CuGa2O3(OH) [#6] by ML-DFT-r2SCAN → hole mass 4 m_e
magnesium in cobalt at 650 K by ML-DFT-r2SCAN → free energy of segregation to grain boundaries -0.5 eV
BaAg3Te3 [#71] by ML-DFT-HSE06 → predicted band gap 0.0 eV
CaAu5 in contact with GaAs(110) by ML-DFT-r2SCAN → interface energy 0.3 J/m²
PtV3–Al2O3 interface, interfacial oxygen 2 nm⁻² by ML-DFT-r2SCAN (remark: a learned potential made the glass; this method failed a lab check) → effective work function 4.2 eV
Na4Be3O5 [#15], O-site vacancy by ML-DD-RSH-CAM (remark: further charges may be stable) → transition level above valence band (+1/0) 5.2 eV
NiAu2F8 [I-4] by ML-DFT-r2SCAN → static permittivity 4.7
amorphous Sb0.6As0.4 by an ML model of a learned potential → density 5.7 g/cm³
amorphous Nb0.74P0.15Sr0.11O2.335 by ML-r2SCAN+rVV10 (remark: a learned potential made the glass) → density 4.0 g/cm³
Ca3Sb16IBr [#160] by ML-r2SCAN+rVV10 → bulk modulus 31 GPa
TaS2–monolayer WSe2 interface by ML-r2SCAN+rVV10 → unrelaxed work of separation 0.4 J/m²
(0 0 1)-oriented MgInSn4 surface [#12] by ML-DFT-r2SCAN → surface energy 0.4 J/m2
MgSiO3 [#15], O interstitial by ML-DFT-HSE06 (remark: further charges may be stable) → transition level above valence band (+1/0) 0.8 eV
amorphous Al0.72Hf0.2Ba0.08O1.56 by ML-DFT-r2SCAN (remark: a learned potential made the glass) → static dielectric constant 11
monolayer WSSe (Se side down) on Nb2CS2 by ML-r2SCAN+rVV10 → unrelaxed work of separation 0.4 J/m²
Sr2Sc2O5 [#51] by ML-DFT-r2SCAN (remark: without LO-TO splitting) → top optical phonon 723 cm-1
NiPS3(001) on a SrMg2Bi2(10-11) substrate by ML-r2SCAN+rVV10 (remark: this method failed a lab check) → work of separation 0.4 J/m²
ordered In0.0625Ga0.9375As [#156], T/K = 300 by ML-DFT-r2SCAN → isotopically pure lattice thermal conductivity 26 W/(m K)
NiSi2(110)–monolayer BiOI interface by ML-r2SCAN+rVV10 → unrelaxed work of separation 0.3 J/m²
NbCrN in contact with Si(001), with C segregation by ML-r2SCAN with HSE06 band edges (remark: this method failed a lab check) → electron barrier 0.5 eV
Ca7La14GeO30 [C2] by ML-DFT-r2SCAN (remark: without LO-TO splitting) → top optical phonon 595 cm-1
Sr2ZnI6 [#14] by ML-r2SCAN+rVV10 → shear modulus 8 GPa
Y2PSe [#166] by ML-DFT-r2SCAN → predicted band gap 0.0 eV
(1 1 0)-oriented Cr2Mn4Ga3C3 surface [#15] by ML-RPBE → adsorption energy of H by RPBE -0.2 eV
(3 3 1)-oriented CuGe2 surface [#225] by ML-DFT-r2SCAN → work function 4.5 eV
Sb(0001)–monolayer ZrSe3 interface by ML-r2SCAN+rVV10 → unrelaxed work of separation 0.4 J/m²
SrRhSn [#14] by ML-DFT-HSE06 → predicted band gap 0.0 eV
(1 0 -1)-oriented Al2InGaAg4Se8 surface [#4] by ML-DFT-r2SCAN → surface energy 0.3 J/m2
PtBeGe2 [C2/m], (100) surface by an ML model of the study of adsorption in HSE06 (starting from r2SCAN's structures) → adsorption energy of CO by HSE06 -0.6 eV
AuAl2(111)–monolayer α-In2Se3 (octahedral In down) interface by ML-r2SCAN+rVV10 → unrelaxed work of separation 1.4 J/m²
amorphous Nb36Ti33Hf31 oxide by ML-DFT-r2SCAN (remark: a learned potential made the glass) → static dielectric constant 23
Cu3Au(111)–monolayer BiOBr interface by ML-r2SCAN+rVV10 → unrelaxed work of separation 0.4 J/m²